Estimated by a model fitted to DFT

Task: estimate the ML-estimated HSE06 result for Al on Hf's site next to Sr on Hf's site in monoclinic HfO2.
Answer: binding energy at E_F = the conduction band's bottom 0.22 eV

Task: estimate the ML-DFT-HSE06 result for a pair made of vanadium at the Si position and As at the C position in 4H-silicon carbide (remark: shallow levels aren't counted).
Answer: (+/2+) CTL above the VBM 0.66 eV

Task: estimate the ML-HSE06 result for an interstitial Cr atom immediately neighbouring a single Te atom replacing O in alpha-Al2O3.
Answer: binding energy with pair and constituents neutral 0.66 eV

Q: What does ML-estimated r2SCAN give for mobile interstitial Sb in the -1 charge state in tetragonal ZrO2?
A: The long-range migration barrier is 1.02 eV.